Properties predicted by machine learning for materials that may not exist:

When SrIn2GeO6 (P2/m) is calculated with ML-r2SCAN+U, the highest zone-center longitudinal optical phonon frequency is 779 cm^-1.
When InB2O4(OH) (P31) is calculated with ML-r2SCAN, the highest zone-center longitudinal optical phonon frequency is 3239 cm^-1.